{"compound": "Hf0.9Be0.1Al2.05/AlGaAs2", "method": "ML-r2SCAN with hybrid band edges", "remark": "a learned potential made the glass; this method failed a lab check", "conduction band offset (CBO, Hf0.9Be0.1Al2.05 relative to AlGaAs2) [eV]": 0.8}
{"compound": "α-In2Se3 monolayer (tetrahedral In down) supported on Cd(10-10)", "method": "ML-r2SCAN+rVV10", "Wad (unrelaxed) [J/m2]": 0.3}
{"compound": "La5Bi4S", "space_group": "Immm", "method": "ML-r2SCAN+rVV10", "G [GPa]": 32}
{"compound": "Sr2Si2S5", "space_group": "P2_1/c, monoclinic", "method": "ML-r2SCAN+rVV10", "effective mass of a hole (m*h) [m₀]": 1.8}
{"compound": "In5Ba(20-21) surface", "space_group": "P6/mmm, hexagonal", "method": "ML-r2SCAN+rVV10", "E_vac − EF [eV]": 3.5}
{"compound": "AuAgY(1 0 0) surface", "space_group": "P4/nmm, tetragonal", "method": "ML-PBEsol", "E_surf [J/m2]": 1.3}
{"compound": "PbHgTiBaBr2O4(0 1 0) surface", "space_group": "P-1, triclinic", "method": "ML-r2SCAN+U+rVV10", "ionization potential (IP) [eV]": 6.6}
{"compound": "RhGaNiO4", "space_group": "Cm, monoclinic", "method": "ML-r2SCAN", "high-frequency dielectric constant ε∞ (r2SCAN)": 5.9}